orthorhombic RbClO2 in No. 63
functional: ML-r²SCAN
electron effective mass m*: 1.15 mₑ

triclinic VMoO3(SeO3)·H2O in No. 2
functional: ML-r2SCAN+U
electron effective mass m*: 4.9 mₑ

MgCdTe2 in Amm2
functional: ML-r2SCAN+rVV10
electron effective mass m*: 0.198 mₑ

triclinic ZnB12H12 in No. 2
functional: ML-r2SCAN+rVV10
electron effective mass m*: 1.79 mₑ

triclinic Mg2CrTeO6 in No. 1
functional: ML-r2SCAN+U
electron effective mass m*: 1.48 mₑ

triclinic Sr3Ti2Zn2Fe3C10O30 in No. 2
functional: ML-r2SCAN+U
electron effective mass m*: 19.7 mₑ

K6MoP4 in P63mc
functional: ML-r2SCAN+rVV10
electron effective mass m*: 2.9 mₑ

rhombohedral (CS2)(S12) in No. 166
functional: ML-r2SCAN+rVV10
electron effective mass m*: 1.43 mₑ

orthorhombic Sr3BiP in No. 62
functional: ML-r2SCAN+rVV10
electron effective mass m*: 0.178 mₑ

monoclinic KBOF2 in No. 14
functional: ML-r²SCAN
electron effective mass m*: 0.61 mₑ

orthorhombic CeTiF6 in No. 71
functional: ML-r2SCAN+U
electron effective mass m*: 8.7 mₑ

orthorhombic Rb3ClO5 in No. 63
functional: ML-r²SCAN
electron effective mass m*: 0.72 mₑ

triclinic LaYB2O6 in No. 2
functional: ML-r²SCAN
electron effective mass m*: 4.5 mₑ

La2ZnNiS6 in P212121
functional: ML-HSE06 + SOC
electron effective mass m*: 1.09 mₑ

monoclinic Li3ScAt6 in No. 12
functional: ML-r2SCAN+rVV10
electron effective mass m*: 2.18 mₑ

monoclinic BaSrYWO6 in No. 3
functional: ML-r2SCAN+U
electron effective mass m*: 1.06 mₑ

monoclinic CaYAl3O7 in No. 4
functional: ML-HSE06 with spin-orbit coupling where it matters, over all directions
electron effective mass m*: 0.47 mₑ

monoclinic ordered Mg2Hf0.5Ti2.5O8 in No. 8
functional: ML-r²SCAN
electron effective mass m*: 4.0 mₑ

monoclinic Ag2Tl2PaS4 in No. 12
functional: ML-r²SCAN
electron effective mass m*: 1.24 mₑ

triclinic C16H12Os2SeCr in No. 2
functional: ML-r2SCAN+rVV10
electron effective mass m*: 7.4 mₑ

Na8OBr3Cl3 in R-3m
functional: ML-r²SCAN
electron effective mass m*: 0.41 mₑ

monoclinic gold dioxide in No. 15
functional: ML-r²SCAN
electron effective mass m*: 1.44 mₑ

orthorhombic Na2P2S6 in No. 65
functional: ML-r2SCAN+rVV10
electron effective mass m*: 1.20 mₑ

monoclinic barium titanium sulfide in No. 9
functional: ML-r2SCAN+rVV10
electron effective mass m*: 0.74 mₑ

NaPF6 in P-31c
functional: ML-r²SCAN
electron effective mass m*: 0.68 mₑ

K14LaTcSi4O20 in I-4
functional: ML-r²SCAN
electron effective mass m*: 12.7 mₑ

Be2TaN3 in Cc
functional: ML-r²SCAN
electron effective mass m*: 0.62 mₑ

monoclinic Hf2SePtSn2 in No. 6
functional: ML-r²SCAN
electron effective mass m*: 0.59 mₑ

trigonal C5H3ZnN5O2 in No. 164
functional: ML-r2SCAN+rVV10
electron effective mass m*: 6.1 mₑ

Y2Hf2O5Se2 in I4/mmm
functional: ML-r²SCAN
electron effective mass m*: 0.71 mₑ

orthorhombic YPdScSe3 in No. 63
functional: ML-r²SCAN
electron effective mass m*: 0.94 mₑ

orthorhombic Y5AlRh2O11 in No. 62
functional: ML-r²SCAN
electron effective mass m*: 2.45 mₑ